These calculated values have been blurred a little, so none is exact.

In approximate HSE06, the binding energy (positive if they attract) (between neutral defects) associated with the niobium–carbon complex (NbMo–CS) in molybdenite (MoS2) (No. 194) is -0.4 eV.
In the case of B on C's site next to a vacancy of Si in 4H-SiC (P63mc) (remark: B_C–v_Si(0) can rearrange into a lower defect; B_C–v_Si can rearrange into a lower defect; v_Si can rearrange into a lower defect), the binding energy (positive if they attract) (between neutral defects) from approximate HSE06 is about 2.07 eV.
Going by approximate HSE06, the binding energy (positive if they attract) (between neutral defects) for the vacancy–aluminum complex (VN–AlGa) in wurtzite GaN should be -0.18 eV.
The value we adopt for the approximate HSE06 binding energy (positive if they attract) (between neutral defects) of the tin–germanium complex (SnGa–GeGa) in β-Ga2O3 is -0.79 eV.
Turning to N on O's site next to a vacancy of O in wurtzite ZnO (P63mc), the approximate HSE06 binding energy (positive if they attract) (between neutral defects) amounts to 0.5 eV.
For the binding energy (positive if they attract) (between neutral defects) for the vacancy–magnesium complex (VO–MgHf) in HfZrO4 (No. 7, long-range-ordered alloy) (remark: the host may rearrange around Mg_Hf(0)), the approximate HSE06 value is 6.9 eV.
Approximate HSE06 puts the binding energy (positive if they attract) (between neutral defects) for the hydrogen–oxygen complex (H_i–O_P) in zinc-blende InP (No. 216) (remark: O_P–H_i(0) has rearranged away from the named sites) at 1.94 eV.
Checked the approximate HSE06 binding energy (positive if they attract) (between neutral defects) for the vacancy–fluorine complex (VO–FO) in wurtzite ZnO (No. 186) and got 0.13 eV.
For the hydrogen–fluorine complex (H_i–F_O) in bixbyite In2O3 (No. 206), the binding energy (positive if they attract) (between neutral defects) expected from approximate HSE06 is about -0.11 eV.
The binding energy (positive if they attract) (between neutral defects) that approximate HSE06 assigns to the vacancy–lithium complex (VO–LiMg) in rock-salt MgO is about 4.35 eV.
The table lists the approximate HSE06 binding energy (positive if they attract) (between neutral defects) for C on O's site next to Y on Hf's site in monoclinic HfO2 (P21/c) as 3.36 eV.
